Approximate values from a learned model for real and hypothetical materials (not calculations)

ML-r²SCAN, against HSE06's band edges gives bismuth-site cobalt (CoBi) in Bi2O6S [C2/c, no. 15] a min(ET − EV, EC − ET) for the deepest defect level of 1.5 eV. ML-r²SCAN+rVV10, against HSE06's band edges predicts that nitrogen-site carbon (CN) in ZnSr2AsN [P2_1/m, no. 11] has a min(ET − EV, EC − ET) for the deepest defect level of 0.5 eV. ML-r²SCAN, against HSE06's band edges predicts that Au on Cd's site in CdBe3Se4 [P-43m] has a min(ET − EV, EC − ET) for the deepest defect level of 1.4 eV. ML-r²SCAN, against HSE06's band edges predicts that Ge on P's site in BeSnP2 [I-42d] has a min(ET − EV, EC − ET) for the deepest defect level of 0.6 eV.